Formula & Theory & φ$_{Bn}$ [eV] \\
\hline
Ru(0001) on CaMoO4(112) (scheelite structure) & ML-r2SCAN+rVV10 with HSE06 band edges & 0.81 \\
AgMg(110) on Ta2O5(100) (B-type pentoxide structure) & ML-r2SCAN+rVV10 with HSE06 band edges & 0.46 \\
Zn(0001)–SiO$_2$(0001) (quartz type) interface & ML-r2SCAN+rVV10 with HSE06 band edges & 2.30 \\
Al(111)–fluorite-type BaF$_2$(111) interface & ML-r2SCAN+rVV10 with HSE06 band edges & 2.30 \\
Cd(0001)–zircon-type ZrSiO$_4$(100) interface & ML-r2SCAN+rVV10 with HSE06 band edges & 1.45 \\
Tl(0001)–B-type pentoxide-type Nb$_2$O$_5$(111) interface & ML-r2SCAN+rVV10 with HSE06 band edges & 0.50 \\
CuZn(110)–Zr-terminated orthorhombic perovskite-type SrZrO$_3$(101) interface & ML-r2SCAN+rVV10 with HSE06 band edges & 2.10 \\
Sb(0001)–ZrO$_2$(100) (polar orthorhombic hafnia type) interface & ML-r2SCAN+rVV10 with HSE06 band edges & 1.74 \\
Pd(111) on MgO(001) (rock salt structure) & ML-r2SCAN+rVV10 with HSE06 band edges & 4.13 \\
Mo(110) on B2O3(01−11) (trigonal boria structure) & ML-r2SCAN+rVV10 with HSE06 band edges & 3.25 \\
TiAl(101)–rock salt-type NaF(110) interface & ML-r2SCAN+rVV10 with HSE06 band edges & 1.87 \\
NiAl(110)–scheelite-type CaWO$_4$(112) interface & ML-r2SCAN+rVV10 with HSE06 band edges & 1.17 \\
Al$_3$Sc(111)–scheelite-type LiYF$_4$(112) interface & ML-r2SCAN+rVV10 with HSE06 band edges & 3.44 \\
Ir(001) on NaF(110) (rock salt structure) & ML-r2SCAN+rVV10 with HSE06 band edges & 3.98 \\
Bi(0001)–Sr-terminated orthorhombic perovskite-type SrSnO$_3$(010) interface & ML-r2SCAN+rVV10 with HSE06 band edges & 1.27 \\
In(101)–lithium niobate-type LiNbO$_3$(11$\bar{2}$0) interface & ML-r2SCAN+rVV10 with HSE06 band edges & 0.58 \\
Pd(001) on ThO2(110) (fluorite structure) & ML-r2SCAN+rVV10 with HSE06 band edges & 3.66 \\
Pb(111)–thortveitite-type Sc$_2$Si$_2$O$_7$(110) interface & ML-r2SCAN+rVV10 with HSE06 band edges & 1.74 \\
Ce(001) on LaInO3(100) (orthorhombic perovskite structure) & ML-r2SCAN+rVV10 with HSE06 band edges & 0.51 \\
Ba(110)–X2 oxyorthosilicate-type Y$_2$SiO$_5$(001) interface & ML-r2SCAN+rVV10 with HSE06 band edges & 1.73 \\
Ir(001)–Sr-terminated orthorhombic perovskite-type SrHfO$_3$(010) interface & ML-r2SCAN+rVV10 with HSE06 band edges & 2.62 \\
Hf(0001)–scheelite-type HfGeO$_4$(112) interface & ML-r2SCAN+rVV10 with HSE06 band edges & 1.91 \\
Au(111)–rutile-type MgF$_2$(100) interface & ML-r2SCAN+rVV10 with HSE06 band edges & 3.25 \\
W(110)–orthorhombic perovskite-type NaTaO$_3$(001) interface & ML-r2SCAN+rVV10 with HSE06 band edges & 0.18 \\